Learned estimates of DFT results for real and hypothetical materials (not first-principles results):

ordered Cd0.4Zn0.6Se [I-4m2, no. 119] by ML-r²SCAN+rVV10 => vibrational free energy at 298 K -40 meV atom⁻¹
KZnH2F [Pnma] by ML-r²SCAN => vibrational free energy at 298 K 52 meV atom⁻¹
ordered AlSb0.5As0.5 [I-42d, no. 122] by ML-r²SCAN+rVV10 => vibrational free energy at 298 K -5 meV atom⁻¹
K2CuMnF6 [P4/nmm] by ML-r²SCAN+U+rVV10 => vibrational free energy at 298 K -5 meV atom⁻¹